At the ML-r2SCAN+U level, MgNi4O10 in P1 shows an estimated band gap of 0.71 eV.